Neural-network predictions for possibly hypothetical materials (not calculations):

1. Hg2ZnS3 (P212121): ML-HSE06 electronic contribution to the dielectric constant 6.93
2. interface between Na(110) and MoN(10−10): ML-r2SCAN+rVV10 (remark: this method failed a lab check) separation work 1.27 J/m2
3. RbBS2 (R-3c): ML-r2SCAN+rVV10 bulk modulus K 17.6 GPa
4. AgZnInSe3 (C2221), (310) face: ML-r²SCAN E_surf 0.40 J/m2
5. amorphous Hf0.6Ca0.4O1.16N0.29 on monolayer MoS2: ML-r2SCAN with hybrid band edges (remark: a learned potential made the glass; this method failed a lab check) ΔE_c (Hf0.6Ca0.4O1.16N0.29 relative to MoS2) 2.89 eV
6. Zn0.625Cd0.25Mg0.125S0.125Se0.8125Te0.0625/In0.3125Ga0.6875As on InP(001): ML-HSE06 with spin–orbit coupling (remark: this method failed a lab check) ΔE_c (In0.3125Ga0.6875As relative to Zn0.625Cd0.25Mg0.125S0.125Se0.8125Te0.0625) -0.44 eV
7. Hf6NiAl2 (P-62m), (11-20) face: ML-RPBE RPBE adsorption energy of N -2.88 eV
8. vanadium in tungsten at 700 K: ML-r²SCAN grain boundary segregation free energy -0.17 eV
9. Sc2MnNi3 (P63/mmc), (11-22) face: ML-r²SCAN E_surf 1.90 J/m2
10. HfTiGa8 (P4/nmm), (100) face: ML-r²SCAN WF 4.34 eV
11. Rb2CuFeO4 (P2/m): ML-r2SCAN+U and HSE06 electronic contribution to the dielectric constant 4.91
12. Sc4SeO5 (P63), O monovacancy (V_O), at the allowed chemical potentials that minimize its formation energy: ML-r2SCAN with HSE06 band edges (remark: further charges may be stable) defect formation energy at mid-gap 0.37 eV
13. Nb2Se9 (P-1), C atom occupying a Se lattice site (C_Se), at the allowed chemical potentials that minimize its formation energy: ML-r2SCAN+rVV10 with HSE06 band edges (remark: further charges may be stable) defect formation energy at mid-gap 3.13 eV
14. Y4GaGeSe3S (P-4m2): ML-r2SCAN+rVV10 bare plasma frequency ω_pl 3.61 eV
15. a-SiO2 covered by crystalline ScZrN2: ML-r²SCAN (remark: a learned potential made the glass; this method failed a lab check) effective metal work function 3.18 eV
16. LiInSe2 (Pna21), Ni on Li's site: ML-r2SCAN+rVV10 with HSE06 band edges (remark: further charges may be stable) ε(0/+) − E_v 1.54 eV
17. amorphous C65B28Sb7 at 2.106 g/cm³: ML-r2SCAN+rVV10 (remark: a learned potential made the glass) E 198 GPa
18. Sr4Ca12SiSn3P16 (Pm), interstitial P (P_i), at the allowed chemical potentials that minimize its formation energy: ML-r2SCAN with HSE06 band edges (remark: further charges may be stable) defect formation energy at mid-gap 1.41 eV
19. stack with a mixed oxide of sodium (75%) and gadolinium (25%) between amorphous SiO2 and amorphous HfO2: ML-r²SCAN (remark: a learned potential made the glass; this method failed a lab check; the HfO2 is largely crystalline) ΔV_T -1.347 V
20. GaAs/In0.5625Al0.4375As0.8125Sb0.1875 (substrate: GaSb(110)): ML-HSE06 with spin–orbit coupling (remark: this method failed a lab check) ΔE_v (GaAs relative to In0.5625Al0.4375As0.8125Sb0.1875) 0.26 eV
21. EuScFe2O6 (P21/m): ML-r2SCAN+U formation energy from the elements -2.64 eV atom⁻¹
22. Ti10CSb6 (P-31m): ML-r²SCAN bare plasma frequency ω_pl 2.00 eV
23. Fddd TiGe2(010) on P-4m2 Ga2AsP(100) [zincblende (110)]: ML-r2SCAN+rVV10 with HSE06 band edges (remark: this method failed a lab check) n-SBH 1.01 eV
24. Ga3Ni2F9 (R-3c): ML-r2SCAN+U hole effective mass 6.8 m_0